Neural-network predictions (not simulated directly)

With ML-r2SCAN+rVV10, we obtain for amorphous Al65B26Ga9 oxide (remark: a learned potential made the glass) a Young modulus of 127 GPa.
With ML-r²SCAN, we obtain for amorphous Mo62Ta22Co16 (remark: a learned potential made the glass; the modulus is about 15% above a fully relaxed glass's) a Young modulus of 160 GPa.
With ML-r2SCAN+rVV10, we obtain for a-Ti$_{18.3}$Te$_{11.3}$Sr$_{5.6}$O$_{64.8}$ (remark: a learned potential made the glass) a Young modulus of 70 GPa.
Calculations on amorphous HfO2–ZrO2–TiO2 (61 mol% HfO2, 26 mol% ZrO2, 13 mol% TiO2) with ML-r2SCAN+rVV10 (remark: a learned potential made the glass) yield a Young modulus of 144 GPa.
With ML-r2SCAN+rVV10, we obtain for amorphous tungsten-silicon-tellurium-selenium (16 at.% W, 7 at.% Si, 66 at.% Te and 11 at.% Se) (remark: a learned potential made the glass) a Young modulus of 22.6 GPa.
Calculations on a-Nb$_{17.4}$Si$_{13.1}$O$_{69.6}$ with ML-r2SCAN+rVV10 (remark: a learned potential made the glass) yield a Young modulus of 59 GPa.
With ML-r2SCAN+rVV10, we obtain for amorphous Al67Hf21Si12 oxide (remark: a learned potential made the glass) a Young modulus of 143 GPa.
Calculations on amorphous gallium-silicon-tellurium (39 at.% Ga, 29 at.% Si and 32 at.% Te) with ML-r2SCAN+rVV10 (remark: a learned potential made the glass) yield a Young modulus of 55 GPa.
Calculations on amorphous antimony-selenium-sulfur (13 at.% Sb, 53 at.% Se and 34 at.% S) with ML-r2SCAN+rVV10 (remark: a learned potential made the glass) yield a Young modulus of 12.9 GPa.
Calculations on a-In$_{34.1}$Zn$_{3.2}$Ge$_{2.8}$O$_{59.9}$ with ML-r2SCAN+rVV10 (remark: a learned potential made the glass) yield a Young modulus of 106 GPa.
Calculations on a-Si$_{36.8}$Mg$_{1.1}$O$_{36.6}$N$_{25.4}$ with ML-r2SCAN+rVV10 (remark: a learned potential made the glass) yield a Young modulus of 142 GPa.
With ML-r2SCAN+rVV10, we obtain for a-In$_{24.4}$W$_{7.9}$Nb$_{2.1}$O$_{65.6}$ (remark: a learned potential made the glass) a Young modulus of 85 GPa.